# Machine-learning estimates for possibly hypothetical materials (not calculations)

At the ML-r²SCAN with HSE06 band edges level, Nb on Cd's site in Th3Ta2Cd3P4O24 (space group P2/c) (remark: further charges may be stable) shows a transition level above valence band (+1/0) of 4.02 eV. According to ML-HSE06, a C-on-Te substitution in monoclinic ordered MgTe₀.₅Se₀.₅ (space group Cm) (remark: further charges may be stable) has a transition level above valence band (+1/0) of 0.65 eV. According to ML-DD-RSH-CAM, As on the In site in tetragonal ordered In₀.₅Ga₀.₅As (space group P-4m2) (remark: further charges may be stable) has a transition level above valence band (+1/0) of 0.67 eV. At the ML-r²SCAN with HSE06 band edges level, Dy on Ac's site in KAc2SbTe6S10 (space group P-1) (remark: further charges may be stable; 4f levels left out) shows a transition level above valence band (+1/0) of 0.25 eV. At the ML-DD-RSH-CAM level, W on the Be site in orthorhombic BeWO₃F₂ (space group Cmcm) (remark: further charges may be stable) shows a transition level above valence band (+1/0) of 5.71 eV. At the ML-HSE06 level, an Al-on-Zn substitution in tetragonal ordered Mg₀.₅Zn₀.₅SnAs₂ (space group I-4) (remark: further charges may be stable) shows a transition level above valence band (+1/0) of 0.98 eV. At the ML-DD-RSH-CAM level, interstitial H in CsAg5Te3 (space group P42/mnm) (remark: further charges may be stable) shows a transition level above valence band (+1/0) of 0.60 eV. At the ML-HSE06 level, an O interstitial in rhombohedral Y₆TeO₁₂ (space group R-3) (remark: further charges may be stable) shows a transition level above valence band (+1/0) of 0.88 eV.